CaZnAl (Pnma) was studied in ML-r²SCAN, where its zero point energy equals 31 meV/atom.